A fitted model's guesses for known or invented materials (not first-principles results).

[ML-r2SCAN] orthorhombic Pt5Ge2 in Ibam: αV/3 at 300 K = 10.5 ×10⁻⁶ K⁻¹
[ML-r2SCAN] YGeO3 in P41212: αV/3 at 300 K = 5.4 ×10⁻⁶ K⁻¹